ML estimates for known or invented materials (not first-principles results)

LaCd(100) on top of SrMnO3(100) by ML-r²SCAN+rVV10 (remark: this method failed a lab check) → ideal work of separation 5.50 J/m²